Crystal, Space group, Case, Method, Remark, Acceptor ionization energy (0/-) [eV]
CuAl3GeSe7, "P63, hexagonal", H_Se, ML-r²SCAN with HSE06 band edges, further charges may be stable, 1.0
BaAuSF, Cmme, O on F's site, ML-hybrid DFT (HSE06), further charges may be stable, 0.0
Ba2SnB2O6F2, "I41/amd, tetragonal", I_O, ML-r²SCAN with HSE06 band edges, further charges may be stable, 4.1
TiLaF7, "P21, monoclinic", S_F, ML-DD-RSH-CAM, further charges may be stable, 7.0
Sr2NF, "Fd-3m, cubic", Li_Sr, ML-r²SCAN with HSE06 band edges, further charges may be stable, 0.8
Ca2BiF, P21/c, Pb on Bi's site, ML-hybrid DFT (HSE06), further charges may be stable, 0.4
Hg2NF, "Fd-3m, cubic", N_F, ML-hybrid DFT (HSE06), further charges may be stable, 1.1
Nb2Sr3Li6O11, "Pmma, orthorhombic", N_O, ML-r²SCAN with HSE06 band edges, further charges may be stable, 1.8
In2Te3, "I41md, tetragonal", K_In, ML-r²SCAN+rVV10 with HSE06 band edges, further charges may be stable, 0.7
Ga2Cu2SeO3, "C2, monoclinic", v_Cu, ML-DD-RSH-CAM, further charges may be stable, 0.5
GaInCa2ON2, "Pnma, orthorhombic", Ga_N, ML-hybrid DFT (HSE06), further charges may be stable, 1.2
Ta2AlZn2AgTe7, P1, Ag vacancy, ML-r²SCAN+rVV10 with HSE06 band edges, further charges may be stable, 0.1
AlGaBa2Se5, "Cmc21, orthorhombic", Mg_Al, ML-r²SCAN+rVV10 with HSE06 band edges, further charges may be stable, 0.4
FeP4, "P21/c, monoclinic", v_P, ML-r²SCAN with HSE06 band edges, further charges may be stable, 1.2
Bi6ZnO15P2, "C2, monoclinic", Li_Zn, ML-hybrid DFT (HSE06), further charges may be stable, 0.5
Li7USe6, R3, Sn on Li's site, ML-r²SCAN+rVV10 with HSE06 band edges, further charges may be stable, 2.1